Neural-network predictions for possibly hypothetical materials (not simulated directly).

compound  space group  functional  bare plasma frequency ω_pl [eV]
Rh2YPd2AgAu3  Amm2  ML-DFT (r2SCAN)  3.41
Ta-W-Pb compound Ta11W5Pb  P4/nmm, no. 129  ML-r²SCAN+rVV10  4.07
Zn-Ni-Al compound ZnNiAl2  Cmcm, no. 63  ML-DFT (r2SCAN)  5.67
LuMo15  Cmmm  ML-DFT (r2SCAN)  6.11
Sc-Mg-Tl compound Sc2Mg3Tl3  P4/mmm, no. 123  ML-DFT (r2SCAN)  4.48
Mg-In-Ga compound Mg5In2Ga5  C2/m, no. 12  ML-DFT (r2SCAN)  6.66
Sc5Pd4Pt  P4/mmm  ML-DFT (r2SCAN)  6.15
Cu2BC  I41/amd, no. 141  ML-DFT (r2SCAN)  4.99